tetragonal ordered PrOI0.5Cl0.5 (P4mm, No. 99) by ML-HSE (remark: 4f levels left out) -> predicted band gap 4.85 eV